Calculated results with some random noise added

wurtzite aluminum nitride in P6_3mc, no. 186, N self-interstitial / approximate HSE / (0/+) CTL below the CBM: 2.86 eV
wurtzite GaN in P63mc, Cd on Ga's site next to Ge on Ga's site / approximate HSE / (0/+) CTL below the CBM: 2.92 eV
disilicon dinitride oxide in Cmc2_1, no. 36, pair made of an Al atom occupying a Si lattice site and an O-on-N antisite / approximate HSE / (0/+) CTL below the CBM: 6.23 eV
InGaZnO4 in P2/m, Li on Zn's site, an ordered alloy / approximate HSE / (-/0) CTL below the CBM: 2.11 eV